Surrogate-model predictions for possibly hypothetical materials (not first-principles results).

With ML-r2SCAN meta-GGA, we obtain for Sr/Ga₂AsSb(001) an energy per unit interface area of -2.80 J/m2.
Calculations on Pd₂Ga/InAlP₂(110) with ML-r2SCAN meta-GGA yield an energy per unit interface area of 0.73 J/m2.
Calculations on TiRh₃/Ga₂AsP(001) with ML-r2SCAN meta-GGA yield an energy per unit interface area of 0.13 J/m2.
Calculations on Pd₃B/SiGe(001) with ML-r2SCAN meta-GGA yield an energy per unit interface area of -0.21 J/m2.
With ML-r2SCAN meta-GGA, we obtain for NbGa₃/Cd₂SeTe(110) an energy per unit interface area of 1.16 J/m2.
Calculations on HfGa₂/BP(001) with ML-r2SCAN meta-GGA yield an energy per unit interface area of 1.30 J/m2.
With ML-r2SCAN meta-GGA, we obtain for EuSi₂/AlN(000-1) an energy per unit interface area of 1.55 J/m2.
With ML-r2SCAN meta-GGA, we obtain for ErAs/c-BN(001) an energy per unit interface area of 4.00 J/m2.